Estimates, from a fitted model

For each compound: ML-estimated band gap [eV]; ML-estimated formation enthalpy [eV/atom]; ML-estimated room-temperature thermal conductivity [W/(m K)]; ML-estimated hardness [GPa]
Ga1.51Sb0.49Se0.03 0.74 -0.09 10 2.58
Mg2As2H12O13 5.8 -1.5 1.6 1.85
Cs0.55Rb1.45SnCu3F12 3.7 -2.4 1.4 2.26
strontium indium selenide (SrIn2Se4) (space group I4/mcm) 2.3 -1.1 1.0 1.61
strontium zinc selenide (SrZnSe2) 2.6 -1.5 1.3 2.07
BiClSe 1.5 -0.67 1.0 0.79
sodium yttrium tantalum oxide (NaY2TaO6) (space group P21/c) 4.7 -3.4 2.3 7.6
Pr0.15Os0.85Se4 0.9 -0.34 1.8 1.86
magnesium cadmium aluminum sulfide (Mg0.9Cd0.1Al2S4) 4.1 -1.4 2.2 3.73
zinc mercury sulfide (Zn0.9Hg0.1S) 2.9 -0.9 3.3 2.00
Cs4CdSb2Br8.4Cl3.6 2.6 -1.4 0.27 0.77
strontium barium iron oxide (Sr0.25Ba3.75Fe4O11) 1.5 -2.3 2.7 7.0
As2Ir0.95Pd0.05 1.0 -0.50 14 11.6
barium strontium beryllium nitride (Ba0.15Sr0.85Be2N2) 2.7 -1.2 4.6 9.7
cesium iron titanium oxide (CsFeTi3O8) 2.2 -2.9 2.3 7.1
YIO (space group P4/nmm) 4.7 -3.0 3.5 3.13
Cs2HgSb3.88Bi0.12S8 2.0 -0.56 0.50 0.70
K3In6ClO10 3.3 -1.9 3.0 3.93
Zn0.8Cd2.2AgAsS6 2.2 -0.49 0.72 2.06
manganese magnesium telluride (Mn0.7Mg0.3Te) 2.0 -0.67 2.0 1.23
Li0.7Cs0.3Ba2AlS4 (space group P21/m) 3.9 -2.0 1.0 2.48
Gd2PdS2O12 2.6 -2.2 2.7 4.92
cesium zinc telluride (Cs2Zn6Te7) 2.2 -0.74 1.0 1.05
CW2O5 1.5 -1.7 6.0 10.5